Surrogate-model predictions

{"formula": "film of BiS₂ (110) on InGaZnO₄ (11-20)", "xc": "ML-estimated r²SCAN+rVV10", "work of separation W_sep [J/m²]": 0.81}
{"formula": "Al (001) bonded to litharge-structured PbO (001)", "xc": "ML-estimated r²SCAN+rVV10", "remark": "this method failed a lab check: a work of adhesion's change between two substrates", "work of separation W_sep [J/m²]": 0.4}
{"formula": "film of α-W (110) on Ca₃WO₆ (010)", "xc": "ML-estimated r²SCAN+rVV10", "remark": "this method failed a lab check: work of separation", "work of separation W_sep [J/m²]": 2.26}
{"formula": "film of MoGe₂ (100) on HfGeO₄ (001)", "xc": "ML-estimated r²SCAN+rVV10", "remark": "this method failed a lab check: work of separation", "work of separation W_sep [J/m²]": 0.66}